Neural-network predictions for materials that may not exist (not calculations)

We ran ML-r²SCAN+rVV10 shifted to the HSE06 gap on Cs₂NaBr₃ (No. 164) and found that its birefringence in the long-wavelength limit is 0.0050.

When InAlZrO₅ (No. 15) is calculated with ML-r²SCAN shifted to the HSE06 gap, the birefringence in the long-wavelength limit is 0.064.

When Sr2VO4 (P-1) is calculated with ML-r²SCAN+U shifted to the HSE06 gap, the birefringence in the long-wavelength limit is 0.091.

When C20H18Cl2O2Se2 (P-1) is calculated with ML-r²SCAN+rVV10 shifted to the HSE06 gap, the birefringence in the long-wavelength limit is 0.35.

When HInBr3 (R-3) is calculated with ML-r²SCAN+rVV10 shifted to the HSE06 gap, the birefringence in the long-wavelength limit is 0.063.

When Sr₇Ir(BO₃)₆ (No. 15) is calculated with ML-r²SCAN shifted to the HSE06 gap, the birefringence in the long-wavelength limit is 0.067.

We ran ML-r²SCAN+rVV10 shifted to the HSE06 gap on TlBr₂ (No. 52) and found that its birefringence in the long-wavelength limit is 0.046.

When Hg₃Ga₂Se₆ (No. 65) is calculated with ML-r²SCAN+rVV10 shifted to the HSE06 gap, the birefringence in the long-wavelength limit is 0.136.